These calculated values have been blurred a little, so none is exact

crystal	space group	case	method	remark	result
AlN	-	Fe_{Al}	approximate HSE06 hybrid DFT	-	E(1+/0) - E_VBM 0.21 eV
Al2O3	R-3c	Fe migration by the interstitial mechanism, corundum, charge +3, unpaired electrons: 1	approximate r2SCAN meta-GGA	1 of the search's elastic bands or relaxations gave no result, which could hide a lower path; If the spin changes on the way, to 3 unpaired electrons, the barrier in r2SCAN in the smaller cell could be as low as 3.35 eV; If the spin changes on the way, to 5 unpaired electrons, the barrier in r2SCAN could be as low as 2.87 eV; In HSE06 the form with 5 unpaired electrons is 0.38 eV lower, and its own barrier is 2.80 eV	migration barrier E_m in the [0 0 1] direction 3.75 eV
HfO2	Pca2_1	(Y_{Hf}–Al_{Hf}) defect complex	approximate HSE06 hybrid DFT	-	association energy (n-type limit, E_F = E_c, positive = bound) 0 eV
ZnO	-	(N_{O}–Ag_{Zn}) defect complex	approximate HSE06 hybrid DFT	-	E_CBM - E(2+/0) 1.26 eV